{"formula": "BaF6MgZn", "sg": "P-31c, trigonal", "xc": "ML-r2SCAN shifted to the HSE06 gap", "reciprocal dispersive power": 104}